Estimated by a model fitted to DFT

- alpha-GaN, S_N–Mo_Ga: surrogate hybrid DFT (HSE06) E_b for (Mo_Ga-S_N)⁺ from Mo_Ga⁰ + S_N⁺ (isolated defects minus complex) 0.37 eV
- monoclinic HfO₂, Mo_Hf–Lu_Hf: ML-hybrid DFT (HSE06) E_b for (Lu_Hf-Mo_Hf)⁺ from Lu_Hf⁻ + Mo_Hf²⁺ (isolated defects minus complex) 0.55 eV
- bixbyite In₂O₃, Ti_In–Te_O: ML-predicted hybrid DFT (HSE06) E_b for neutral defects (isolated defects minus complex) 0.38 eV
- hexagonal La2O3 (space group P-3m1), interstitial Cu next to interstitial Mn: ML-hybrid DFT (HSE06) E_b for neutral defects (isolated defects minus complex) 1.11 eV
- diamond-cubic Ge (space group Fd-3m), Bi on Ge's site next to interstitial C: ML-predicted hybrid DFT (HSE06) E_b for (Bi_Ge-Cᵢ)⁺ from Bi_Ge⁺ + Cᵢ⁰ (isolated defects minus complex) 0.36 eV
- BN (space group F-43m), Kᵢ–O_N: estimated hybrid DFT (HSE06) E_b for (O_N-Kᵢ)⁰ from O_N⁻ + Kᵢ⁺ (isolated defects minus complex) 1.9 eV
- diamond cubic Si (space group Fd-3m), V_Si–Ge_Si: ML-hybrid DFT (HSE06) E_b for (Ge_Si-V_Si)⁺ from Ge_Si⁰ + V_Si⁺ (isolated defects minus complex) 0.5 eV
- diamond (C), Fᵢ–N_C: surrogate hybrid DFT (HSE06) E_b for neutral defects (isolated defects minus complex) 5.68 eV
- baddeleyite (O₂Zr), interstitial vanadium atom adjacent to strontium incorporated on the zirconium sublattice: ML-hybrid DFT (HSE06) E_b for (Sr_Zr-vanadiumᵢ)⁺ from Sr_Zr²⁻ + vanadiumᵢ³⁺ (isolated defects minus complex) 1.67 eV
- wurtzite AlN (space group P63mc), C on Al's site next to interstitial N: surrogate hybrid DFT (HSE06) E_b for neutral defects (isolated defects minus complex) 4.89 eV
- 4H-CSi (space group P6₃mc), Bi_Si–B_C: ML-hybrid DFT (HSE06) E_b for (B_C-Bi_Si)⁺ from B_C⁰ + Bi_Si⁺ (isolated defects minus complex) 0.76 eV
- HfO₄Si (space group I4₁/amd), V_Hf–K_Hf: estimated hybrid DFT (HSE06) E_b for (K_Hf-V_Hf)⁵⁻ from K_Hf³⁻ + V_Hf²⁻ (isolated defects minus complex) -0.13 eV
- zinc-blende TeZn, S_Te–Cl_Te: surrogate hybrid DFT (HSE06) E_b for neutral defects (isolated defects minus complex) 0.18 eV
- α-quartz O₂Si (space group P3₂21), Cᵢ–V_Si: ML-hybrid DFT (HSE06) E_b for (V_Si-Cᵢ)⁻ from V_Si⁻ + Cᵢ⁰ (isolated defects minus complex) 6.3 eV
- sinoite (N₂OSi₂), Cu_Si–Al_Si: estimated hybrid DFT (HSE06) E_b for (Al_Si-Cu_Si)³⁻ from Al_Si⁻ + Cu_Si²⁻ (isolated defects minus complex) -1.05 eV
- rutile O₂Sn (space group P4₂/mnm), Na_Sn–Al_Sn: ML-predicted hybrid DFT (HSE06) E_b for (Al_Sn-Na_Sn)³⁻ from Al_Sn⁻ + Na_Sn²⁻ (isolated defects minus complex) -0.06 eV
- zinc-blende GaP (space group F-43m), Se_P–Li_Ga: ML-estimated hybrid DFT (HSE06) E_b for neutral defects (isolated defects minus complex) 3.03 eV
- HfO₄Zr (space group Pc), Li_Hf–Cu_Hf, modeled as an ordered alloy: ML-predicted hybrid DFT (HSE06) E_b for (Cu_Hf-Li_Hf)³⁻ from Cu_Hf²⁻ + Li_Hf⁻ (isolated defects minus complex) 0.92 eV
- B4 OZn, Nᵢ–Fᵢ: ML-hybrid DFT (HSE06) E_b for (Fᵢ-Nᵢ)⁰ from Fᵢ⁻ + Nᵢ⁺ (isolated defects minus complex) 1.43 eV
- alpha-Al2O3 (space group R-3c), Fe on Al's site next to interstitial Cu: surrogate hybrid DFT (HSE06) E_b for (Fe_Al-Cuᵢ)⁰ from Fe_Al⁻ + Cuᵢ⁺ (isolated defects minus complex) 1.12 eV
- beta-Ga2O3 (space group C2/m), Ta on Ga's site next to a vacancy of Ga: surrogate hybrid DFT (HSE06) E_b for (Ta_Ga-V_Ga)⁰ from Ta_Ga²⁺ + V_Ga²⁻ (isolated defects minus complex) 2.13 eV
- GaInO₄Zn (space group P2/m), Sn_Zn–Sn_Ga, modeled as an ordered alloy: ML-predicted hybrid DFT (HSE06) E_b for n-type limit, E_F = E_c (isolated defects minus complex) -0.27 eV
- alpha-quartz GeO2 (space group P3121), Ca on Ge's site next to Ti on Ge's site: ML-predicted hybrid DFT (HSE06) E_b for neutral defects (isolated defects minus complex) 0.78 eV
- zinc-blende AsGa, S_As–Cd_Ga: estimated hybrid DFT (HSE06) E_b for neutral defects (isolated defects minus complex) 2 eV